Calculated results with some random noise added

{"formula": "Ga2O3", "sg": "C2/m", "case": "interstitial Cu diffusion, β-phase, charge +1", "xc": "approximate r2SCAN", "migration barrier (along [0 1 0]) [eV]": 0.05}
{"formula": "GaSb", "case": "Si_Ga bound to a nearest-neighbour Ga vacancy, q = -2, zinc-blende", "xc": "approximate r2SCAN", "migration enthalpy (in all three dimensions) [eV]": 2.57}
{"formula": "ZnSe", "case": "Zr in interstitial configuration in the +2 charge state, zinc-blende, unpaired electrons: 2", "xc": "approximate r2SCAN", "remark": "The search reached its limit of time before it had tried every likely hop, so a lower path is likelier than usual; If the spin changes on the way, to 0 unpaired electrons, the barrier in r2SCAN could be as low as 0.74 eV; If the spin changes on the way, to 0 unpaired electrons, the barrier in HSE06 could be as low as 0.90 eV", "migration energy (in all three dimensions) [eV]": 1.72}
{"formula": "ZrSiO4", "case": "Cr interstitial [+3], zircon-type, unpaired electrons: 3", "xc": "approximate r2SCAN", "hopping barrier for long-range diffusion (along [0 0 1]) [eV]": 0.71}
{"formula": "monoclinic ZrO2", "case": "Mg interstitial [+2]", "xc": "approximate r2SCAN", "migration energy (in all three dimensions) [eV]": 2.46}